| Compound | Space group | System | Theory | Remark | Result |
|---|---|---|---|---|---|
| MgZr₃ | Pm3̄m | - | ML-DFT-PBEsol | - | bulk modulus 83 GPa |
| Sr₂CdO₂I₂ | P2₁/c | vacant I site (VI) | ML-hybrid DFT (HSE06) | further charges may be stable | transition level above valence band (+1/0) 3.1 eV |